# ML estimates for possibly hypothetical materials

YCs<sub>2</sub>OCl<sub>5</sub> [I4mm, tetragonal] | ML-r2SCAN+U+rVV10 shifted to the HSE06 gap | predicted onset above band gap 0.167 eV
PPd5Pt2 [Pnnm] | ML-r2SCAN meta-GGA | universal anisotropy index 0.99